Estimated by a model fitted to DFT

C2/m Ni3Sn4(100) on P6/mmm YbSi2(11-20)
functional: estimated r2SCAN+rVV10
work of separation: 2.45 J/m²

V₂C(010) on Mo₅Ge₃(110)
functional: estimated r2SCAN+rVV10
work of separation: 4.87 J/m²

Sr(001) deposited on Ta-terminated TaN(101̄1) (tungsten carbide structure)
functional: estimated r2SCAN+rVV10
remark: this method has passed no lab check, and failed one on pairs that react
work of separation: 1.83 J/m²

Sn(110) on Cu(110)
functional: estimated r2SCAN+rVV10
work of separation: 2.27 J/m²

PtF₄(010) on rhombohedral InSe(0001)
functional: estimated r2SCAN+rVV10
work of separation: 0.43 J/m²

R-3m SrUO4(01-12) on I4/mmm Bi2O2Se(101)
functional: estimated r2SCAN+rVV10
work of separation: 0.5 J/m²

NbP(001) on CuInS₂(101)
functional: estimated r2SCAN+rVV10
remark: this method failed a lab check: work of separation
work of separation: 2.7 J/m²

TiRu(110) on V₃Sb(110)
functional: estimated r2SCAN+rVV10
work of separation: 4.66 J/m²